- tetragonal Ir$_{3}$Mn$_{4}$Ni$_{21}$Zn$_{4}$ (P4/mmm, No. 123): ML-DFT (r2SCAN) degree of spin polarisation at the Fermi energy -36 %